the GaSb/In0.125Ga0.875N heterojunction, pseudomorphic on Al0.25Ga0.75N(10−10) was studied in ML-HSE06 with spin–orbit coupling (remark: this method failed a lab check), where its VBO (GaSb relative to In0.125Ga0.875N) equals 1.8 eV. Within ML-HSE, the magnesium cobalt fluoride MgCoF4 (P-1) is found to have an optical dielectric constant of 2.2. Within ML-GGA-PBEsol, a (11-3)-oriented double perovskite Ca2ZnWO6 surface is found to have a surface energy of 1.1 J/m^2. Within ML-HSE, a Li substitutional on Hg in mercury beryllium selenide HgBeSe2 (Pna2_1) (remark: further charges may be stable) is found to have an acceptor level (0/1−) above Ev of 0.0 eV. Within ML-r2SCAN+rVV10, KSnAl intermetallic (P6_3mc) is found to have an effective mass of holes of 0.32 m₀. the lanthanum scandium selenide La5ScSe6 (C2/m) was studied in ML-r²SCAN, where its estimated energy gap equals 0.0 eV. The (001) surface plane of palladium rhodium telluride PdRh2Te6 (C2/m) was studied in ML-r²SCAN, where its WF equals 5.0 eV. a film of largely disordered Tl3Hf on amorphous HfO2, with 7 O/nm² at the interface was studied in ML-r²SCAN (remark: a learned potential made the glass; this method failed a lab check), where its effective gate work function φm,eff equals 4.3 eV. Within ML-r²SCAN, the cobalt copper nickel boride CoCuNiB2 (Pm) is found to have a G-modulus of 106 GPa. Within ML-r²SCAN, the hafnium–oxygen anti-site defect pair in HfSiO4 (I4_1/amd) (charge: 0) is found to have a ΔE for site exchange of a nearby atom pair of 12.7 eV. Within ML-r²SCAN, the zirconium carbide ZrC (Fm-3m) is found to have an average linear thermal expansion coefficient at 300 K of 6 ppm/°C. a (101)-oriented Mg5TeSe3S surface (P2_1) was studied in ML-r²SCAN, where its surface energy equals 0.5 J/m^2. P63/mmc Ta2AlC(0001) on F-43m AlP(110) was studied in ML-r2SCAN+rVV10 with HSE06 band edges (remark: this method failed a lab check), where its Ec − EF at the interface equals 0.4 eV. Within ML-HSE06 with spin–orbit coupling, the AlP0.3125Sb0.6875/GaAs heterojunction, pseudomorphic on InP(001) (remark: this method failed a lab check) is found to have a VBO (AlP0.3125Sb0.6875 relative to GaAs) of -0.1 eV. the cobalt gold oxide CoAuO (Cm) was studied in ML-r²SCAN (remark: without LO-TO splitting), where its highest-frequency Γ mode without LO–TO splitting equals 640 cm^-1. a film of largely disordered PdY on amorphous HfO2 was studied in ML-r²SCAN (remark: a learned potential made the glass), where its work per unit area to separate the interface without relaxation equals 3.7 J/m^2. Within ML-r2SCAN+rVV10, P21/c La2Si2O7(001) on P21/m HfSe3(001) (remark: this method failed a lab check) is found to have a work of interfacial separation of 0.3 J/m^2. the aluminum uranium oxide Al2UO6 (C2/m) was studied in ML-r²SCAN, where its effective mass of holes equals 1.9 m₀. Within ML-r²SCAN, the samarium cobalt oxide Sm3Co5O12 (Ia-3d) (remark: without LO-TO splitting) is found to have a highest-frequency Γ mode without LO–TO splitting of 690 cm^-1. A Br interstitial in silver molybdenum tungsten oxide Ag8Mo3WO16 (Fddd) was studied in an ML model of the study of a defect (r2SCAN, against HSE06's band edges, with one trapped carrier's self-interaction removed) (remark: further charges may be stable), where its defect formation energy for a midgap Fermi level, minimized over the allowed atomic chemical potentials equals 1.8 eV. Within ML-GGA-PBEsol, Ni5Ir intermetallic (Cmmm) is found to have a room-temperature resistivity of 7 μΩ·cm. Within ML-HSE06 with spin–orbit coupling, the Hg0.6875Zn0.3125Se0.125Te0.875/Hg0.375Cd0.625S0.3125Te0.6875 heterojunction, pseudomorphic on CdTe(001) (remark: this method failed a lab check) is found to have a VBO (Hg0.6875Zn0.3125Se0.125Te0.875 relative to Hg0.375Cd0.625S0.3125Te0.6875) of 0.2 eV. The (100) surface plane of calcium copper zinc silicide Ca3CuZn2Si3 (Cmcm) was studied in ML-DFT-LDA, where its WF equals 3.8 eV. A dilute Sr dopant in A15 W was studied in ML-r²SCAN, where its solution energy E_sol (elemental solute reference) equals 6.5 eV.